Surrogate-model predictions

Crystal  Case  Theory  Remark  Transition level above valence band (+2/0) [eV]
polar orthorhombic HfO2  Na_i defect and P on the Hf sublattice side by side  ML-estimated HSE06  shallow levels aren't counted  4.04